KLiPdF5 [C2/c], Gd substituting for Pd (Gd(Pd))
functional: ML-DFT-HSE06
remark: further charges may be stable; 4f levels left out
ε(0/1−) − Ev: 2.45 eV

Sn2SeS3 [Cm], Ga on Sn's site
functional: ML-r²SCAN+rVV10 with HSE06 band edges
remark: further charges may be stable
ε(0/1−) − Ev: 0.59 eV

KInSiS4 [I-4], In on the Si site (In(Si))
functional: ML-DFT-HSE06
remark: further charges may be stable
ε(0/1−) − Ev: 0.94 eV

LaTeO4 [P21/c], N substituting for O (N(O))
functional: ML-r²SCAN with HSE06 band edges
remark: further charges may be stable
ε(0/1−) − Ev: 1.40 eV

CuHgSeBr [Pmma], interstitial H
functional: ML-DFT-HSE06
remark: further charges may be stable
ε(0/1−) − Ev: 1.10 eV

MgP2 [P43212], Se substituting for P (Se(P))
functional: ML-DFT-HSE06
remark: further charges may be stable
ε(0/1−) − Ev: 1.68 eV

Cu2ZnSiS4 [Pmn21], Al on Si's site
functional: ML-r²SCAN with HSE06 band edges
remark: further charges may be stable
ε(0/1−) − Ev: 0.14 eV

SrBi2Ta2O9 [Cmc21], Ti on Ta's site
functional: ML-DFT-HSE06
remark: further charges may be stable
ε(0/1−) − Ev: 0.69 eV

Cu2CdSiS4 [Pmn21], Li on Cd's site
functional: ML-r²SCAN with HSE06 band edges
remark: further charges may be stable
ε(0/1−) − Ev: 0.11 eV

CuSc2O4 [Cmcm], Ni substituting for Cu (Ni(Cu))
functional: ML-r²SCAN with HSE06 band edges
remark: further charges may be stable
ε(0/1−) − Ev: 2.60 eV

BeSnAs2 [I-42d], Ni substituting for Sn (Ni(Sn))
functional: ML-DFT-HSE06
remark: further charges may be stable
ε(0/1−) − Ev: 0.15 eV

Ag2MnSnSe4 [I-4], Se vacancy (V(Se))
functional: ML-DD-RSH-CAM
remark: further charges may be stable
ε(0/1−) − Ev: 1.52 eV

Ag2InBSe4 [I-4], Mg substituting for In (Mg(In))
functional: ML-DD-RSH-CAM
remark: further charges may be stable
ε(0/1−) − Ev: 0.06 eV

MgZn2S3 [Imm2], Li substituting for Mg (Li(Mg))
functional: ML-r²SCAN with HSE06 band edges
remark: further charges may be stable
ε(0/1−) − Ev: 0.61 eV

Ni2HgSnS4 [I-42m], Ni on the Hg site (Ni(Hg))
functional: ML-r²SCAN with HSE06 band edges
remark: further charges may be stable
ε(0/1−) − Ev: 0.93 eV

Ge(SeO3)2 [P21/c], O vacancy
functional: ML-r²SCAN with HSE06 band edges
remark: further charges may be stable
ε(0/1−) − Ev: 4.55 eV